the AlGaAs (Al content 12.5%)–InGaP (In content 31.25%) heterointerface (substrate: In0.4375Ga0.5625P(001)) was studied in ML-HSE06 + SOC (remark: this method failed a lab check), where its conduction band lineup (In0.3125Ga0.6875P measured from Al0.125Ga0.875As) equals 0.18 eV.

In0.625Al0.1875Ga0.1875As/In0.1875Ga0.8125As on In0.4375Al0.5625As(001) was studied in ML-HSE06 + SOC (remark: this method failed a lab check), where its conduction band lineup (In0.1875Ga0.8125As measured from In0.625Al0.1875Ga0.1875As) equals -0.02 eV.

the InAsP (P content 81.25%)–In0.875Ga0.125As0.9375P0.0625 heterointerface (substrate: InP(001)) was studied in ML-HSE06 + SOC (remark: this method failed a lab check), where its conduction band lineup (In0.875Ga0.125As0.9375P0.0625 measured from InAs0.1875P0.8125) equals -0.34 eV.

Within ML-HSE06 + SOC, the GaAsSb (Sb content 75%)–InAlAs (In content 6.25%) heterointerface (substrate: In0.75Al0.25As(001)) (remark: this method failed a lab check) is found to have a conduction band lineup (In0.0625Al0.9375As measured from GaAs0.25Sb0.75) of 0.08 eV.